Mo(110) on YSi(010) (CrB structure)
functional: ML-r2SCAN+rVV10
remark: this method failed a lab check
interface separation energy: 2.8 J/m^2

La(001) on Si-ended V3Si(111) (A15 structure)
functional: ML-r2SCAN+rVV10
remark: this method failed a lab check
interface separation energy: 2.7 J/m^2